amorphous Sn48Al27Zn25 oxide by ML-r2SCAN+rVV10 (remark: a learned potential made the glass) → density 5.64 g/cm³
amorphous Sb81In19 oxide by ML-r2SCAN+rVV10 (remark: a learned potential made the glass) → density 6.02 g/cm³
amorphous silicon tantalum hafnium oxide (Si₀.₄₁Ta₀.₃₃Hf₀.₂₆O₂.₁₆₅) by ML-r2SCAN+rVV10 (remark: a learned potential made the glass) → density 5.65 g/cm³
amorphous SiLaON (29 at.% Si, 11.3 at.% La, 29.3 at.% O and 30.5 at.% N) by ML-r2SCAN+rVV10 (remark: a learned potential made the glass) → density 4.09 g/cm³
Cu-Zr-B glass (30 at.% Zr and 13 at.% B, balance Cu) by ML-r²SCAN (remark: a learned potential made the glass) → density 7.52 g/cm³
amorphous Te-Al-In (19 at.% Al and 10 at.% In, balance Te) by ML-r2SCAN+rVV10 (remark: a learned potential made the glass) → density 5.20 g/cm³
amorphous Se-Ta-Ge (36 at.% Ta and 11 at.% Ge, balance Se) by ML-r2SCAN+rVV10 (remark: a learned potential made the glass) → density 8.38 g/cm³
amorphous titanium zirconium magnesium oxide (Ti₀.₄₄Zr₀.₄₃Mg₀.₁₃O₁.₈₇) by ML-r2SCAN+rVV10 (remark: a learned potential made the glass) → density 4.61 g/cm³